A fitted model's guesses for possibly hypothetical materials (not first-principles results).

When glassy Hf–Si–Ta–O (20.6 at.% Hf, 8.2 at.% Si, 3.9 at.% Ta and 67.3 at.% O) is calculated with ML-r2SCAN+rVV10 (remark: a learned potential made the glass), the formation energy is -3.42 eV atom⁻¹.
When the (001) monoclinic Sr3Ca2SnB8O19 surface [C2, no. 5] (from the bulk band edges) is calculated with ML-DFT-r2SCAN, the ionization potential is 6.26 eV.
We ran ML-DFT-r2SCAN on hexagonal Y4Th3Nb3 [P-6m2, no. 187] and found that its mean linear CTE at 300 K is 9.1 ×10⁻⁶ K⁻¹.
When CaRh6Bi4 [Pbcn] is calculated with ML-r2SCAN, quasi-harmonic to first order, the direction-averaged linear expansion coefficient αL(300 K) computed with the r2SCAN functional is 12.1 ×10⁻⁶ K⁻¹.